Formula & Symmetry & Theory & Result \\
\hline
trigonal Zn$_{4}$TeSO$_{9}$ & P3 & ML-r2SCAN & largest thickness coupling k2 8.2 % \\
tetragonal Sr$_{2}$VO$_{4}$ & P4$_{1}$22 & ML-r2SCAN+U shifted to the HSE06 gap & refractive index at long wavelengths 2.0 \\